Learned estimates of DFT results for materials that may not exist (not first-principles results).

According to ML-r²SCAN, amorphous As93Ta7 oxynitride with 28% N (remark: a learned potential made the glass) has a formation energy of -1.4 eV/atom.
At the ML-r²SCAN level, the (0 0 1) facet of Zr<sub>2</sub>Au<sub>3</sub>Fe<sub>3</sub> (Pmmm) shows a work function Φ of 4.3 eV.
At the ML-r²SCAN level, the (10-11) facet of In<sub>3</sub>GaY<sub>5</sub> (P6<sub>3</sub>/mcm) shows a γ<sub>surf</sub> of 1.2 J/m2.
According to ML-HSE06 + spin-orbit coupling, the Ge/In<sub>0.375</sub>Al<sub>0.125</sub>Ga<sub>0.5</sub>P heterojunction, coherently strained to (110)-oriented GaAs (remark: this method failed a lab check) has a valence band offset E<sub>v</sub>(first layer) − E<sub>v</sub>(second layer) of 1.1 eV.
At the ML-RPBE level, the (1 0 3) facet of Hf<sub>5</sub>Si<sub>4</sub> (P4<sub>1</sub>2<sub>1</sub>2) shows an adsorption energy of CO calculated with the RPBE functional of -2.4 eV.
At the ML-HSE06 + spin-orbit coupling level, the GaAs<sub>1−x</sub>Sb<sub>x</sub> (x = 0.75)/AlP heterojunction, coherently strained to (001)-oriented GaP (remark: this method failed a lab check) shows a conduction band offset E<sub>c</sub>(second layer) − E<sub>c</sub>(first layer) of -0.2 eV.
At the ML-r²SCAN level, NiHfB<sub>2</sub>O<sub>6</sub> (R-3) shows a κ<sub>L</sub> (avg., isotopically pure, 300 K, r2SCAN-BTE) of 11 W/(m K).
According to ML-r²SCAN, Zr2Si on AlGaAs2(110) has an interfacial energy of 0.6 J/m2.
At the ML-r2SCAN+rVV10 level, monolayer antimonene on TaN(110) shows a work per unit area to rigidly separate the interface of 2.5 J/m2.
According to ML-r2SCAN+rVV10, the (1 -1 1) facet of SrPb<sub>7</sub>Rb<sub>8</sub>Br<sub>24</sub> (P-1) has a γ<sub>surf</sub> of 0.2 J/m2.
At the ML-r²SCAN level, CrCdNd<sub>3</sub>S<sub>7</sub> (P6<sub>3</sub>) shows a hole effective mass of 1.6 m_e.
According to ML-r2SCAN, quasi-harmonic to first order, NbC (Fm-3m) has an average linear CTE at 300 K (r2SCAN) of 7 ppm/°C.
According to an ML model of a dielectric-dependent hybrid + spin-orbit coupling, La0.5Y0.5ScO3/CaZr0.5Ti0.5O3 on KTaO3(001) (remark: this method failed a lab check) has a valence band offset E<sub>v</sub>(first layer) − E<sub>v</sub>(second layer) of 0.3 eV.
According to ML-HSE, the (100) surface of BaSr2ScO4F (I4/mcm) (from the bulk band edges) has an ionisation energy of 4.3 eV.
At the ML-r2SCAN+rVV10 level, a-(Al<sub>2</sub>O<sub>3</sub>)<sub>0.282</sub>(GeO<sub>2</sub>)<sub>0.474</sub>(HfO<sub>2</sub>)<sub>0.244</sub> (remark: a learned potential made the glass) shows a gravimetric density of 5.0 g cm⁻³.
At the ML-r²SCAN level, SnTaO4 (I-43m) shows an electron effective mass m* of 2.0 m_e.